Machine-learning estimates, not calculations

| formula | space group | system | functional | result |
|---|---|---|---|---|
| Ge-I | - | Sb on Ge's site next to interstitial Li | surrogate HSE06 | equilibrium binding energy at the valence band's top -0.3 eV |
| 3C-SiC | - | Be replacing a C atom paired with an extra, interstitial Cl atom | estimated HSE06 | binding energy (positive if they attract) (between neutral defects) 3.7 eV |
| wurtzite GaN | - | 1NN complex of one Ge atom in place of a host Ga atom with an interstitial Li atom | surrogate HSE06 | binding energy of the complex formed via Ge_Ga(+1) + Li_i(+1) + 2 e⁻ → Ge_Ga–Li_i(0) -0.47 eV |
| InGaZnO4 | P2/m | tin substituting for gallium next to zinc in place of one indium atom, an ordered alloy | ML-HSE06 | binding energy in the neutral charge state 2.76 eV |
| CaF2 | Fm-3m | interstitial Co atom and one Ti atom in place of a host Ca atom side by side | ML-HSE06 | reaction energy gain for Ti_Ca(0) + Co_i(0) → Ti_Ca–Co_i(0) 0.77 eV |
| α-quartz SiO2 | - | S substituting for O next to a Zn atom occupying a Si site | ML-HSE06 | binding energy (positive if they attract) (Fermi level at mid-gap) 1.22 eV |
| HfO2 | Pca21 | nearest-neighbour pair of the Se-on-O substitution and a single C atom replacing Hf | ML-predicted HSE06 | binding energy associated with C_Hf(-4) + Se_O(0) → C_Hf–Se_O(-4) 2.09 eV |
| θ-Al2O3 | C2/m | Be interstitial paired with a Ni interstitial | ML-HSE06 | pair binding energy at total charge 0 0.59 eV |
| c-Si | - | N on Si's site next to interstitial Cr | ML-predicted HSE06 | pair binding energy for a Fermi level at the valence band's top 0.72 eV |
| Hf0.5Zr0.5O2 in hafnia's polar orthorhombic form, with Hf and Zr in alternate (001) planes | - | K interstitial beside Si in place of one Hf atom | estimated HSE06 | binding energy evaluated at mid-gap 0.83 eV |
| zinc-blende InP | - | nearest-neighbor pair of interstitial beryllium and an oxygen atom occupying a phosphorus site | estimated HSE06 | binding energy of the neutral pair 1.33 eV |
| cubic BN | - | O substituting for N as a nearest neighbour of the Cd-on-B substitution | ML-predicted HSE06 | binding energy (positive if they attract) (Cd_B(-1) + O_N(-1) → Cd_B–O_N(-2)) 1.62 eV |
| β-Ga2O3 | - | Na at a site normally held by Ga next to a single Be interstitial | ML-estimated HSE06 | binding energy, neutral complex from neutral partners 8.01 eV |
| cubic Sc2O3 | Ia-3 | B on Sc's site next to interstitial Cl | estimated HSE06 | binding energy of the pair in charge state -1 1.55 eV |
| monoclinic ZrO2 | - | vacancy on the zirconium site beside substitutional tellurium on the oxygen sublattice | surrogate HSE06 | binding energy (Fermi level at the conduction band's bottom) 2.11 eV |
| bixbyite In2O3 | - | hafnium at an indium site next to an iodine atom occupying an oxygen site | ML-predicted HSE06 | binding energy at E_F = the conduction band's bottom -0.46 eV |